crystal	functional	γ_int [J/m^2]
ReB2 on AlSb(001)	ML-r²SCAN	2.5
Cr on top of Si (110), with Se segregation	ML-r²SCAN	0.9
TiAl on Si(111)	ML-r²SCAN	0.3
TaSi₂ on top of InAs (100)	ML-r²SCAN	1.6
CaSi on top of AlGaAs₂ (001)	ML-r²SCAN	-0.5
W on top of ZnO (000-1)	ML-r²SCAN	0.0
LaPt₅ on top of Si (111), with N segregation	ML-r²SCAN	-1.0
TaPt₃ on top of AlAs (110)	ML-r²SCAN	0.8
Nb₃Ge on top of SiGe (100)	ML-r²SCAN	0.7
Zr₆FeAl₂ on top of Si (111)	ML-r²SCAN	-0.3
Ni₂B on top of AlSb (001)	ML-r²SCAN	0.9
ScCu on top of AlAs (110)	ML-r²SCAN	-0.5
TaB on top of ZnS (110)	ML-r²SCAN	1.8
ZrOs₂ on top of AlN (000-1)	ML-r²SCAN	1.9
ZrSi2 on CdSe(10-10)	ML-r²SCAN	-0.3
Nb₅Si₃ on top of ZnS (110)	ML-r²SCAN	1.1
NbRh3 on ZnS(110)	ML-r²SCAN	1.2
OsB₂ on top of Si (111), with Sb segregation	ML-r²SCAN	1.3
CuS₂ on top of Ge (110)	ML-r²SCAN	0.0
ZrB₂ on top of AlGaSb₂ (001)	ML-r²SCAN	1.9
TaSi₂ on top of GaN (10-10)	ML-r²SCAN	1.9
YSn₃ on top of O-terminated diamond (100)	ML-r²SCAN	-3.8
Fe₃Si on top of O-terminated diamond (110)	ML-r²SCAN	0.1
Au₅Sn on top of 6H-SiC (0001)	ML-r²SCAN	1.1
NbGe₂ on top of ZnTe (110)	ML-r²SCAN	1.2
Mg on Cd2SeTe(001)	ML-r²SCAN	-0.9
TiGe₂ on top of BAs (001)	ML-r²SCAN	1.0
Zr₂Pd on top of AlN (000-1)	ML-r²SCAN	1.6
Ho on c-BN(110)	ML-r²SCAN	0.9
La₃S₄ on top of BeTe (110)	ML-r²SCAN	0.1
MoNi₃ on top of diamond (110)	ML-r²SCAN	3.8
ErH₂ on top of Ge (100)	ML-r²SCAN	0.4